Machine-learning estimates for known or invented materials (not calculations)

ML-r²SCAN run on GeAs₂O₅ [#4], calculated at 300 K finished: heat-capacity-weighted anharmonic linewidth-to-frequency ratio in percent = 2.78
ML-r²SCAN run on Ba₄Ag₃ [#12] finished: interband part of Im ε(ω) at a photon energy of 0.75 eV = 36.0